Estimated by a model fitted to DFT

When the first-neighbour pair formed by the F_i defect and Re at a site normally held by Zr in monoclinic ZrO2 is calculated with ML-HSE06, the binding energy (positive if they attract) (between neutral defects) is 2.71 eV.